Surrogate-model predictions

Formula	Space group	System	Functional	Result
m-HfO₂	-	complex formed by Hf-site La and the F interstitial (La_Hf–Fᵢ)	ML-DFT-HSE06	pair binding energy (EF at the CBM, positive if bound) 0.43 eV
wurtzite GaN	P63mc	Ti on Ga's site next to interstitial Cr	surrogate DFT-HSE06	pair binding energy (neutral defects, positive if bound) 0.84 eV